A fitted model's guesses for materials that may not exist (not calculations)

compound & space group & system & theory & remark & result \\
\hline
Dy2Pd2Pb & P4/mbm & Pb and Pd on each other's sites, charge: 0 & ML-r2SCAN meta-GGA & - & antisite pair formation energy (nearby sites) 1.37 eV \\
YBi2 & P63/mmc & - & ML-r2SCAN meta-GGA & - & resistivity ρ at 300 K 65 μΩ-cm \\
non-crystalline Ge10Se38Te52 & - & - & ML-r²SCAN+rVV10 & a learned potential made the glass & E_form 0.03 eV per atom \\
Ba3Sb4 & R32, rhombohedral & (01-11)-oriented surface, from the bulk band edges & ML-r2SCAN meta-GGA & - & IP 3.60 eV \\